formula & symmetry & functional & plasma frequency [eV] \\
\hline
Y2Mg6Ti3Cu7 & Pmna & ML-r²SCAN & 2.42 \\
Ru$_{2}$Ir$_{3}$Zn & Cmmm & ML-r²SCAN & 5.61 \\
Sr$_{2}$ZrNb$_{6}$CuPo$_{5}$Te$_{15}$ & C2/m & ML-r2SCAN+rVV10 & 1.50 \\
Ti$_{3}$MoN$_{5}$ & Cmcm & ML-r²SCAN & 3.01 \\